The following values are all machine-learning estimates of the named functional's results, rather than calculations or measurements. Some random noise has been added.

The short answer is that the surrogate r2SCAN impurity-modified work of separation for the Ni (111)/ZrO₂ (001) (tetragonal zirconia type) boundary decorated with manganese at an areal density of 5.2 nm^-2 (remark: not checked against measurements) is 1.4 J m-2.
[surrogate r2SCAN] The best-site segregation energy for Lu on Si (001) with germanium substituting for Si at the interface (remark: an idealized interface) is -0.17 eV.
In surrogate r2SCAN, the relaxed work of separation (impurity left on the energetically preferred surface) associated with NiAl (110) on α-MoB-type WB (112) with 7.8e14 atoms/cm² of magnesium between them (remark: not checked against measurements) is 1.79 J m-2.
The binding energy (positive if they attract) (between neutral defects) that surrogate HSE06 assigns to a vacancy of Sc next to interstitial Co in cubic Sc2O3 (Ia-3) is 9.11 eV.
The table lists the surrogate HSE06 binding energy of the complex (positive means attraction) for neutral pair from neutral constituents for a boron interstitial next to a zinc interstitial (Bᵢ–Znᵢ) in rhombohedral perovskite lanthanum aluminium oxide as 0.8 eV.
With surrogate r2SCAN, the minimum segregation energy (interface minus semiconductor interior, at the most favourable site) for an extra carbon atom between lattice sites at an interface site in the Rh₂Si/Si (110) stack (remark: an idealized interface) is about -1.6 eV.
Within surrogate r2SCAN+rVV10, the interfacial work of separation for an overlayer of NiAl (110) on anti-rutile-type Ti₂N (110) with 6.3 sulfur atoms per square nanometre at the buried interface (remark: this method has passed no lab check, and failed one on pairs that react) comes to 0.80 J m-2.
Surrogate r2SCAN+rVV10 impurity-modified work of separation for Re (0001) bonded to TiO₂ (101) (rutile type) with nitrogen impurities at 1.1e15 cm⁻² in between (remark: this method failed a lab check: a work of adhesion's change between two substrates): 0.7 J m-2.
If you need the relaxed work of adhesion for Co (0001) on CrB-type VB (111) with nitrogen at 10.0 atoms per nm² trapped beneath the film (remark: this method has passed no lab check, and failed one on pairs that react), surrogate r2SCAN+rVV10 gives 2.9 J m-2.
At the surrogate HSE06 level, the binding energy for neutral pair from neutral constituents (positive = bound) for the gold–cadmium complex (AuSi–CdGe) in zinc blende SiGe (chemically ordered alloy) is 1.3 eV.
According to surrogate r2SCAN, the bulk-to-interface transfer energy (dopant energy at the best interface site minus that in the semiconductor) for carbon on the Si sublattice at the junction of a-Si₀.₉Ge₀.₁O₂ and Si (001) (remark: an idealized interface; a learned potential made the glass) equals about -1.5 eV.
Modelling a pair made of substitutional ruthenium on the silicon site and substitutional yttrium on the germanium site in zincblende Si₀.₅Ge₀.₅ (F4̄3m, ordered alloy) with surrogate HSE06, one finds that the Eb (positive means attraction) for neutral defects is 1.9 eV.
